Values estimated by a neural network for real and hypothetical materials (not calculations):

We ran ML-r²SCAN with HSE06 band edges on TiCu on AlGaSb2(001) (remark: this method failed a lab check) and found that its electron barrier height is 0.41 eV.
When Mg2Er on InP(001) is calculated with ML-r²SCAN with HSE06 band edges (remark: this method failed a lab check; 4f levels left out), the electron barrier height is 0.04 eV.
We ran ML-r²SCAN with HSE06 band edges on Zr3In in contact with CdTe(001) (remark: this method failed a lab check) and found that its electron barrier height is 0.34 eV.
We ran ML-r²SCAN with HSE06 band edges on ZrCr2 in contact with SiGe(001) (remark: this method failed a lab check) and found that its electron barrier height is 0.52 eV.
When V3Si in contact with diamond(111) is calculated with ML-r²SCAN with HSE06 band edges (remark: this method failed a lab check), the electron barrier height is 3.90 eV.
When ScPd on AlGaSb2(110) is calculated with ML-r²SCAN with HSE06 band edges (remark: this method failed a lab check), the electron barrier height is 0.30 eV.
We ran ML-r²SCAN with HSE06 band edges on PtCoO2 on AlGaN2(0001) (remark: this method failed a lab check) and found that its electron barrier height is 1.40 eV.
We ran ML-r²SCAN with HSE06 band edges on RhSn2 in contact with diamond(110) (remark: this method failed a lab check) and found that its electron barrier height is 4.16 eV.
When MoNi4 in contact with AlGaSb2(001) is calculated with ML-r²SCAN with HSE06 band edges (remark: this method failed a lab check), the electron barrier height is 0.54 eV.
We ran ML-r²SCAN with HSE06 band edges on Zr2Si in contact with CdZnTe2(110) (remark: this method failed a lab check) and found that its electron barrier height is 0.43 eV.
We ran ML-r²SCAN with HSE06 band edges on Pd3Sn in contact with β-Ga2O3(100) (remark: this method failed a lab check) and found that its electron barrier height is 0.60 eV.
We ran ML-r²SCAN with HSE06 band edges on NbRh3 in contact with Si(110), with interfacial Ag (remark: this method failed a lab check) and found that its electron barrier height is 0.64 eV.
We ran ML-r²SCAN with HSE06 band edges on Re in contact with O-terminated diamond(001) (remark: this method failed a lab check) and found that its electron barrier height is 3.41 eV.
When RhSi in contact with O-terminated diamond(110) is calculated with ML-r²SCAN with HSE06 band edges (remark: this method failed a lab check), the electron barrier height is 3.39 eV.
We ran ML-r²SCAN with HSE06 band edges on Y5Si3 in contact with InAlAs2(001) (remark: this method failed a lab check) and found that its electron barrier height is 0.22 eV.
When Sn in contact with SiGe(110) is calculated with ML-r²SCAN with HSE06 band edges (remark: this method failed a lab check), the electron barrier height is 0.78 eV.